Estimates for ideal, clean interfaces

{"compound": "P63/mmc TaS2(0001) on P63/mmc Ti2InN(10-10)", "method": "surrogate r2SCAN+rVV10", "ideal work of separation [J/m2]": 1.5}
{"compound": "TbHg (110) on an YbIn (111) substrate", "method": "surrogate r2SCAN+rVV10", "ideal work of separation [J/m2]": 1.9}
{"compound": "B6O (0001) on a LaGaO3 (110) substrate", "method": "surrogate r2SCAN+rVV10", "ideal work of separation [J/m2]": 3.3}
{"compound": "ScPd3 (111) on a LiO (0001) substrate", "method": "surrogate r2SCAN+rVV10", "remark": "this method failed a lab check: work of separation", "ideal work of separation [J/m2]": 2.2}
{"compound": "cuprite-type Cu2O (111)–Al (001) interface", "method": "surrogate r2SCAN+rVV10", "remark": "this method failed a lab check: a work of adhesion's change between two substrates", "ideal work of separation [J/m2]": 2.3}
{"compound": "Ti8Se3 (20-1) on a Sn (100) substrate", "method": "surrogate r2SCAN+rVV10", "ideal work of separation [J/m2]": 3.2}
{"compound": "P63/mmc Zr3Al3C5(0001) on Fm-3m ThSe(100)", "method": "surrogate r2SCAN+rVV10", "ideal work of separation [J/m2]": 1.7}
{"compound": "Zr5Te4 (100) on a ScNiBi (110) substrate", "method": "surrogate r2SCAN+rVV10", "remark": "this method failed a lab check: work of separation", "ideal work of separation [J/m2]": 0.8}
{"compound": "Ta3AlC2 (0001) on a Na (110) substrate", "method": "surrogate r2SCAN+rVV10", "ideal work of separation [J/m2]": 1.8}
{"compound": "rhombohedral Ga2O3 (01-12) on a LaAsTe (001) substrate", "method": "surrogate r2SCAN+rVV10", "ideal work of separation [J/m2]": 1.1}
{"compound": "LuPd (111) on a Pt (100) substrate", "method": "surrogate r2SCAN+rVV10", "ideal work of separation [J/m2]": 4.7}
{"compound": "P63/mmc Ti2GaC(0001) on F-43m GaSb(110)", "method": "surrogate r2SCAN+rVV10", "remark": "this method failed a lab check: work of separation", "ideal work of separation [J/m2]": 2.8}
{"compound": "BaCu2S2 (101) on an InSe (0001) (P-6m2) substrate", "method": "surrogate r2SCAN+rVV10", "ideal work of separation [J/m2]": 0.3}
{"compound": "C (111) (diamond type)–Hf (0001) interface", "method": "surrogate r2SCAN+rVV10", "remark": "this method failed its lab check", "ideal work of separation [J/m2]": 3.1}
{"compound": "RuAl (110) on a PdTe (10-10) substrate", "method": "surrogate r2SCAN+rVV10", "ideal work of separation [J/m2]": 2.4}
{"compound": "Pnma YScO3(100) on F-43m AlAs(110)", "method": "surrogate r2SCAN+rVV10", "ideal work of separation [J/m2]": 1.9}
{"compound": "TaRu (110) on a FeGa3 (001) substrate", "method": "surrogate r2SCAN+rVV10", "remark": "this method failed a lab check: work of separation", "ideal work of separation [J/m2]": 3.6}
{"compound": "Ac (111) on a Ni2B (101) substrate", "method": "surrogate r2SCAN+rVV10", "ideal work of separation [J/m2]": 3.3}
{"compound": "P63/mmc AuSn(0001) on I41/amd CaCrO4(100)", "method": "surrogate r2SCAN+rVV10", "remark": "this method failed a lab check: work of separation", "ideal work of separation [J/m2]": 0.5}
{"compound": "Ti3InN (110) on a Ge4As2Te7 (0001) substrate", "method": "surrogate r2SCAN+rVV10", "remark": "this method failed a lab check: work of separation", "ideal work of separation [J/m2]": 2.5}
{"compound": "InP (110) on a NbFeSb (110) substrate", "method": "surrogate r2SCAN+rVV10", "ideal work of separation [J/m2]": 2.5}
{"compound": "P63/mmc Tm(0001) on Pm-3m ScPt3(111)", "method": "surrogate r2SCAN+rVV10", "ideal work of separation [J/m2]": 4.1}
{"compound": "Ca4P2O (101) on an Ag2ZnSiS4 (010) substrate", "method": "surrogate r2SCAN+rVV10", "ideal work of separation [J/m2]": 1}
{"compound": "ThGe (100) on a Hf2Si (001) substrate", "method": "surrogate r2SCAN+rVV10", "ideal work of separation [J/m2]": 3.2}